Surrogate-model predictions

orthorhombic HfO2 (#29), Ba_i migration, polar orthorhombic, q = +2; estimated HSE06; migration barrier: 1.94 eV
monoclinic ZrO2 (P21/c), Sr on Zr's site next to Zr on O's site; ML-HSE06; binding energy of the complex for (Sr_Zr-Zr_O)′ from Sr_Zr′′ + Zr_O^• (positive = bound): 1.24 eV
hexagonal GaN, substitutional molybdenum on the gallium site neighboring substitutional oxygen on the nitrogen site; ML-estimated HSE06; binding energy of the complex for (Mo_Ga-O_N)^••• from Mo_Ga^•• + O_N^• (positive = bound): -1.25 eV
diamond cubic Si, carbon substitutional neighboring a native silicon interstitial; ML-predicted HSE06; binding energy of the complex for neutral pair from neutral constituents (positive = bound): 1.39 eV
low quartz (SiO2), substitutional gallium on the silicon site neighboring substitutional antimony on the silicon site; estimated HSE06 (remark: shallow levels aren't counted); donor level (0/+) above E_v: 0.58 eV
alpha-Al2O3, substitutional lithium on the aluminum site neighboring an oxygen-on-aluminum antisite defect; ML-predicted HSE06 (remark: shallow levels aren't counted); transition level (7-/6-) above E_v: 7.99 eV
trigonal La2O3 (#164), Pd_i migration, hexagonal, q = 0; surrogate HSE06; migration barrier: 0.6 eV
B1 MgO, substitutional hafnium on the magnesium site neighboring substitutional niobium on the magnesium site; ML-HSE06 (remark: shallow levels aren't counted); triple donor level (2+/3+) above E_v: 4.47 eV
tetragonal GeO2, substitutional carbon on the germanium site neighboring sodium in an interstitial position; ML-predicted HSE06; binding energy of the complex for Fermi energy at the conduction band edge (positive = bound): 0.76 eV
4H-SiC, carbon-on-silicon antisite defect neighboring substitutional gallium on the carbon site; surrogate HSE06 (remark: shallow levels aren't counted); acceptor level (-/0) above E_v: 1.59 eV
monoclinic ZnGaInO4 (#10), substitutional iron on the gallium site neighboring substitutional tin on the gallium site, alloy in an ordered configuration; ML-predicted HSE06 (remark: shallow levels aren't counted); double donor level (+/2+) above E_v: 0.03 eV
wurtzite AlN (#186), substitutional indium on the aluminum site neighboring a native nitrogen interstitial; estimated HSE06; binding energy of the complex for (In_Al-N_i)′ from In_Al^× + N_i′ (positive = bound): -0.08 eV
β-Ga2O3 (#12), substitutional lutetium on the gallium site neighboring manganese in an interstitial position; estimated HSE06; binding energy of the complex for (Lu_Ga-Mn_i)^• from Lu_Ga^× + Mn_i^• (positive = bound): 0.08 eV
bixbyite Y2O3, substitutional silicon on the yttrium site neighboring chlorine in an interstitial position; surrogate HSE06 (remark: shallow levels aren't counted); transition level (3+/4+) below E_c: 5.49 eV
YF3 (Pnma), Ga migration by the interstitial mechanism, orthorhombic, charge +3; ML-HSE06; migration barrier: 1.59 eV
HfSiO4 (I41/amd), Ta on Si's site next to W on Hf's site; ML-HSE06 (remark: shallow levels aren't counted); triple acceptor level (3-/2-) above E_v: 6.24 eV
wurtzite BeO (P63mc), Ca on Be's site next to a vacancy of O; surrogate HSE06; binding energy of the complex for neutral pair from neutral constituents (positive = bound): 1.98 eV
cubic ZnS, substitutional sodium on the zinc site neighboring lithium in an interstitial position; ML-predicted HSE06; binding energy of the complex for neutral pair from neutral constituents (positive = bound): 4.01 eV
cubic BN (#216), substitutional fluorine on the nitrogen site neighboring substitutional tungsten on the boron site; ML-predicted HSE06; binding energy of the complex for (F_N-W_B)^•••• from F_N^•• + W_B^•• (positive = bound): -1.97 eV
HfZrO4 (Pc), Na on Hf's site next to Y on Hf's site, an ordered alloy; estimated HSE06 (remark: shallow levels aren't counted); donor level (0/+) above E_v: 0.6 eV
cubic BAs (F-43m), C on As's site next to Re on B's site; surrogate HSE06 (remark: shallow levels aren't counted); donor level (0/+) below E_c: 0.84 eV
beta-Si3N4, beryllium in an interstitial position neighboring manganese in an interstitial position; surrogate HSE06 (remark: shallow levels aren't counted); donor level (0/+) above E_v: 3.59 eV
bixbyite In2O3 (#206), substitutional sodium on the indium site neighboring a native oxygen interstitial; surrogate HSE06; binding energy of the complex for (Na_In-O_i)^•• from Na_In^× + O_i^•• (positive = bound): 1.9 eV
zinc-blende GaP (#216), substitutional beryllium on the gallium site neighboring substitutional selenium on the phosphorus site; ML-HSE06; binding energy of the complex for (Be_Ga-Se_P)^× from Be_Ga′ + Se_P^• (positive = bound): 0.61 eV
zinc-blende GaAs, substitutional lithium on the gallium site neighboring manganese in an interstitial position; ML-predicted HSE06; binding energy of the complex for (Li_Ga-Mn_i)′ from Li_Ga′′ + Mn_i^• (positive = bound): 1.17 eV
MoS2 (P63/mmc), P migration by the interstitial mechanism, bulk 2H, charge -1; ML-r2SCAN; migration barrier: 1.03 eV
cubic CdTe (#216), interstitial vanadium diffusion, zinc-blende, q = +3; surrogate HSE06; migration barrier: 1.11 eV
cubic diamond (C), silver substitutional neighboring an aluminum substitutional; ML-estimated HSE06 (remark: shallow levels aren't counted); double donor level (+/2+) above E_v: 0.48 eV
ZnSe (F-43m), In migration by the vacancy mechanism, zinc-blende, on Zn's site, paired with a vacancy of Zn, charge -1; ML-estimated r2SCAN; migration barrier: 1.55 eV
zircon (ZrSiO4), substitutional selenium on the oxygen site neighboring chlorine in an interstitial position; surrogate HSE06; binding energy of the complex for Fermi energy at mid-gap (positive = bound): 0.54 eV
sinoite (Si2N2O), substitutional barium on the silicon site neighboring a nitrogen-on-silicon antisite defect; ML-estimated HSE06; binding energy of the complex for Fermi energy at mid-gap (positive = bound): 1.85 eV
cubic Ge (#227), Cr_i migration, diamond-cubic, q = 0; estimated r2SCAN; migration barrier: 0.6 eV